At the ML-r2SCAN and r2SCAN+rVV10 level, HfLi$_{6}$Rb$_{6}$Te$_{2}$S$_{12}$ (C2/m) shows a static dielectric constant of 12.8.